Approximate values from a learned model for known or invented materials.

## Zr8Sb7AsPt8 in R3m
ML-r2SCAN results
r2SCAN electronic dielectric constant: 16